Machine-learning estimates, not calculations

Pnnm CuSe2(010) on Im-3m W(111) was studied in ML-estimated r2SCAN+rVV10, where its work of separation (WoS) equals 3.61 J/m².
Within ML-estimated r2SCAN+rVV10, Tb(0001) on Ti2GaC(0001) is found to have a work of separation (WoS) of 3.12 J/m².
Nb4O5(201) on CoAl(111) was studied in ML-estimated r2SCAN+rVV10, where its work of separation (WoS) equals 3.09 J/m².
Re(0001) on α-MoB-type MoB(110) was studied in ML-estimated r2SCAN+rVV10 (remark: this method has passed no lab check, and failed one on pairs that react), where its interfacial cleavage energy equals 4.59 J/m².
Within ML-estimated r2SCAN+rVV10, Ta3B2(100) on HfSi(001) is found to have a work of separation (WoS) of 3.61 J/m².
Within ML-estimated r2SCAN+rVV10, V3Si(111) on SrZnO2(001) (remark: this method failed a lab check: work of separation) is found to have a work of separation (WoS) of 2.53 J/m².
Within ML-estimated r2SCAN+rVV10, SiC2N4(100) on RbCl(110) is found to have a work of separation (WoS) of 0.62 J/m².
Ni3Sn4(100) on SrCO3(101) was studied in ML-estimated r2SCAN+rVV10 (remark: this method failed a lab check: work of separation), where its work of separation (WoS) equals 0.73 J/m².